The following values are all machine-learning estimates of the named functional's results, rather than calculations or measurements. Some random noise has been added.

If ML-r2SCAN is used for the Ta2Si/Si(001) interface with substitutional Ga on the Si site (remark: an idealized interface), the resulting segregation energy per dopant atom is -0.91 eV.
Here the relaxed work of separation for a layer of Au(001) on a substrate of LiTaO3(10-10) (lithium niobate structure) with Al at 1.06 monolayer coverage sandwiched between them (remark: not checked against measurements) is given by ML-r2SCAN as 1.2 J/m².
System: rock salt-type TiN(110) coated with Nb(110), with Cl at 4.5 atoms per nm² at the boundary (remark: not checked against measurements); functional: ML-r2SCAN; work of separation: 0.88 J/m².
Result for Cl occupying one O site and a single Na interstitial on neighbouring sites in ZnO (P63mc), ML-HSE06 level, complex binding energy (sum of the two neutral formation energies minus that of the neutral pair): about -0.2 eV.
Within ML-HSE06, the neutral-pair binding energy (positive when the pair is more stable than its separate neutral parts) for a defect pair in quartz-type GeO2 with an extra vanadium atom between lattice sites next to one Nb atom in an interstitial position comes to about 1.4 eV.
At the ML-r2SCAN level, the segregation energy (minimum dopant energy over interface sites minus its energy within the semiconductor) for a single B atom replacing Si at the boundary between Si(001) and a film of Pt3Sn (remark: an idealized interface) is -0.73 eV.
ML-HSE06 pair stabilization energy (energy saved by combining two neutral defects into a neutral complex) for a complex of Br at a site normally held by As and the Bi-on-As substitution at nearest-neighbour separation in zinc-blende AlAs: 0.41 eV.
Density functional theory with ML-HSE06 puts the defect binding energy (pair and separate parts all uncharged, positive means bound) for an interstitial Zr atom next to Pd substituting for N in orthorhombic Si2N2O at 2.90 eV.
The ML-r2SCAN data give the work of separation (relaxed, with the impurity staying on whichever surface gives the lower energy) for a film of V(110) on V-ended V2AlC(0001) (211 MAX structure) with Cl impurities at 1.1e15 cm⁻² at the interface (remark: not checked against measurements) as 1.1 J/m2.
The ML-HSE06 result for the pair binding energy (energy of the isolated neutral defects minus that of the neutral pair) of a defect pair in InGaZnO4 (P2/m) with one Li atom in an interstitial position next to the Li_In substitutional defect is about 4.4 eV.
System: a single Hf interstitial attached to a vacant site bordered by one N in substitutional positions in Si; functional: ML-HSE06; neutral-interstitial binding energy: 4.2 eV.
In the case of one Mg atom in place of a host Cu atom next to the Sb_O substitutional defect in Cu2O (Pn-3m) (remark: all defects neutral), the pairwise binding energy from ML-HSE06 is about 0.9 eV.
The predicted incremental interstitial binding energy for Ge containing the S interstitial attached to a vacancy whose nearest neighbours include one Ga (remark: all defects neutral), using ML-HSE06, is 3.9 eV.
With the ML-r2SCAN+rVV10 functional, the work of separation after relaxation for the Ni(111)/β-gallia-type Al2O3(100) interface with a sheet density of 6.1e14 N atoms per cm² (remark: this method failed a lab check: a work of adhesion's change between two substrates) works out to 0.2 J/m2.
Question: For an interface holding 5.5 atoms/nm² of S between Au(001) and rutile-type SnO2(100) (remark: this method failed a lab check: a work of adhesion's change between two substrates), what is the work of adhesion (energy per area to part the interface into relaxed surfaces, leaving the impurity where the energy is lower) in ML-r2SCAN+rVV10? Answer: 0.4 J/m².
